Estimates from a network trained on simulations for known or invented materials (not first-principles results):

amorphous Pd–W–B (80 at.% Pd, 5 at.% W and 15 at.% B)
functional: ML-DFT-r2SCAN
remark: a learned potential made the glass
formation energy E_f: -0.13 eV per atom

amorphous Ge3Se67S30
functional: ML-r2SCAN+rVV10
remark: a learned potential made the glass
formation energy E_f: 0.09 eV per atom

amorphous Ni–B (89 at.% Ni and 11 at.% B)
functional: ML-DFT-r2SCAN
remark: a learned potential made the glass
formation energy E_f: 0.06 eV per atom

amorphous SnGaTaZnOx (Sn:Ga:Ta:Zn = 52:30:11:7)
functional: ML-r2SCAN+rVV10
remark: a learned potential made the glass
formation energy E_f: -1.97 eV per atom